Machine-learning estimates, not calculations

Crystal  Symmetry  System  Functional  Remark  Result
α-quartz SiO2  -  F_O-Cu_i complex  ML-predicted HSE06  shallow levels aren't counted  +2/0 thermodynamic level (from VBM) 3.35 eV
4H-SiC  -  nearest-neighbour pair of a single Ag atom replacing C and substitutional F on the C site  ML-HSE06  shallow levels aren't counted  E_C − ε(+3/+2) 3 eV
HfO2  -  mobile interstitial Cu in charge state 0, polar orthorhombic  estimated r2SCAN  -  migration barrier 1.25 eV
wurtzite GaN  P63mc  Ca on Ga's site next to Zr on Ga's site  ML-estimated HSE06  -  binding energy in the neutral charge state 3.27 eV
theta-Al2O3  -  defect pair of substitutional Be on the Al site and interstitial vanadium  estimated HSE06  shallow levels aren't counted  (0/-1) charge transition level above the VBM 5.93 eV
wurtzite AlN  P63mc  Li on Al's site next to P on Al's site  estimated HSE06  shallow levels aren't counted  energy of the +2/+1 transition above the valence band top 0.24 eV